Machine-learning estimates, not calculations

SmRh(100) (Pm-3m) grown on ZnS(100) (F-43m) | estimated r²SCAN+rVV10 (remark: this method failed a lab check: work of separation) | work of separation W_sep 2.4 J/m^2
I4/mcm W2B(001) on P-6m2 ZrTe(11-20) | estimated r²SCAN+rVV10 | work of separation W_sep 2.78 J/m^2
Ir(110) (Fm-3m) grown on YCuS2(001) (Pnma) | estimated r²SCAN+rVV10 (remark: this method failed a lab check: work of separation) | work of separation W_sep 1.63 J/m^2
P6/mmm NbB2(0001) on R-3c Al2O3(0001) | estimated r²SCAN+rVV10 (remark: this method failed a lab check: work of separation) | work of separation W_sep 1.71 J/m^2
Ti2C(100) (Fd-3m) grown on MgSiAs2(101) (I-42d) | estimated r²SCAN+rVV10 (remark: this method failed a lab check: work of separation) | work of separation W_sep 2.25 J/m^2
HoRh(110) (Pm-3m) grown on Ra(100) (Im-3m) | estimated r²SCAN+rVV10 | work of separation W_sep 1.29 J/m^2
CoSi2(111) (Fm-3m) grown on Hf3AlN(001) (Cmcm) | estimated r²SCAN+rVV10 | work of separation W_sep 3.18 J/m^2
TiSe2(0001) (P-3m1) grown on HgIn(11-20) (R-3m) | estimated r²SCAN+rVV10 | work of separation W_sep 0.65 J/m^2
TeO2(101)–Fe(110) interface | estimated r²SCAN+rVV10 (remark: this method failed a lab check: a work of adhesion's change between two substrates) | work of separation W_sep 1.8 J/m^2
LaCu2(10-11) (P6/mmm) grown on BaCu2Se2(100) (Pnma) | estimated r²SCAN+rVV10 (remark: this method failed a lab check: work of separation) | work of separation W_sep 2.54 J/m^2
P63/mmc Mo2GaC(0001) on Im-3m Nb(110) | estimated r²SCAN+rVV10 | work of separation W_sep 5.52 J/m^2
NbB(001) (Cmcm) grown on V2AlC(10-10) (P63/mmc) | estimated r²SCAN+rVV10 | work of separation W_sep 2.73 J/m^2